Machine-learning estimates for materials that may not exist (not simulated directly):

orthorhombic TiSnS4 (space group Pmn21, No. 31) | ML-r2SCAN+rVV10 shifted to the HSE06 gap | η_max of an ideal 0.5 μm thick solar cell (direct transitions only): 19 %
rhombohedral SrCN2 (strontium carbodiimide) (space group R-3m, No. 166) | ML-r2SCAN shifted to the HSE06 gap | η_max of an ideal 0.5 μm thick solar cell (direct transitions only): 0 %
LaTa4O12 (space group Pm) | ML-r2SCAN shifted to the HSE06 gap | η_max of an ideal 0.5 μm thick solar cell (direct transitions only): 23 %
orthorhombic Na2PbSnF8 (space group Pmmm, No. 47) | ML-r2SCAN shifted to the HSE06 gap | η_max of an ideal 0.5 μm thick solar cell (direct transitions only): 0 %
triclinic BaSbF7 (space group P-1, No. 2) | ML-r2SCAN shifted to the HSE06 gap | η_max of an ideal 0.5 μm thick solar cell (direct transitions only): 0 %
Rb2NaAlF6 (space group Fm-3m) | ML-r2SCAN+rVV10 shifted to the HSE06 gap | η_max of an ideal 0.5 μm thick solar cell (direct transitions only): 0 %
NiMoTeO6 (space group Pc) | ML-r2SCAN+U shifted to the HSE06 gap | η_max of an ideal 0.5 μm thick solar cell (direct transitions only): 1 %
monoclinic BaBOCl3 (space group P21/c, No. 14) | ML-r2SCAN shifted to the HSE06 gap | η_max of an ideal 0.5 μm thick solar cell (direct transitions only): 0 %
tetragonal CsKHgO2 (space group I4mm, No. 107) | ML-r2SCAN shifted to the HSE06 gap | η_max of an ideal 0.5 μm thick solar cell (direct transitions only): 0 %
rhombohedral Fr3IBr2 (space group R3c, No. 161) | ML-r2SCAN+rVV10 shifted to the HSE06 gap | η_max of an ideal 0.5 μm thick solar cell (direct transitions only): 0 %
orthorhombic Tl3TaSe2S2 (space group Fmm2, No. 42) | ML-r2SCAN shifted to the HSE06 gap + spin-orbit coupling | η_max of an ideal 0.5 μm thick solar cell (direct transitions only): 11 %
monoclinic La4CaMo3O13 (space group C2/m, No. 12) | ML-r2SCAN shifted to the HSE06 gap | η_max of an ideal 0.5 μm thick solar cell (direct transitions only): 21 %
monoclinic B14H15I3O (space group P21, No. 4) | ML-r2SCAN+rVV10 shifted to the HSE06 gap | η_max of an ideal 0.5 μm thick solar cell (direct transitions only): 0 %
Na3PaSn2Se6 (space group C2/m) | ML-r2SCAN shifted to the HSE06 gap | η_max of an ideal 0.5 μm thick solar cell (direct transitions only): 17 %
Cs2HgS2 (space group Ibam) | ML-r2SCAN+rVV10 shifted to the HSE06 gap | η_max of an ideal 0.5 μm thick solar cell (direct transitions only): 2 %
orthorhombic Ca4Sb2GeS11 (space group Cmc21, No. 36) | ML-r2SCAN+rVV10 shifted to the HSE06 gap | η_max of an ideal 0.5 μm thick solar cell (direct transitions only): 7 %
monoclinic Sb2S3 (diantimony trisulfide) (space group C2/m, No. 12) | ML-r2SCAN+rVV10 shifted to the HSE06 gap | η_max of an ideal 0.5 μm thick solar cell (direct transitions only): 22 %
monoclinic Rb3ZnS3 (space group P21/c, No. 14) | ML-r2SCAN+rVV10 shifted to the HSE06 gap | η_max of an ideal 0.5 μm thick solar cell (direct transitions only): 3 %
C13H12Cl2N2OZn (space group P-1) | ML-r2SCAN+rVV10 shifted to the HSE06 gap | η_max of an ideal 0.5 μm thick solar cell (direct transitions only): 2 %
triclinic B8H34Al2N6O16P4 (space group P-1, No. 2) | ML-r2SCAN+rVV10 shifted to the HSE06 gap | η_max of an ideal 0.5 μm thick solar cell (direct transitions only): 0 %
rhombohedral CsRb4K3F8 (space group R-3m, No. 166) | ML-r2SCAN+rVV10 shifted to the HSE06 gap | η_max of an ideal 0.5 μm thick solar cell (direct transitions only): 0 %
triclinic C28H16F4O2S2 (space group P-1, No. 2) | ML-r2SCAN+rVV10 shifted to the HSE06 gap | η_max of an ideal 0.5 μm thick solar cell (direct transitions only): 4 %
tetragonal TlLaCu2F8 (space group I422, No. 97) | ML-r2SCAN shifted to the HSE06 gap | η_max of an ideal 0.5 μm thick solar cell (direct transitions only): 0 %
monoclinic Cs2K9RbAg6P6 (space group Pm, No. 6) | ML-r2SCAN+rVV10 shifted to the HSE06 gap | η_max of an ideal 0.5 μm thick solar cell (direct transitions only): 20 %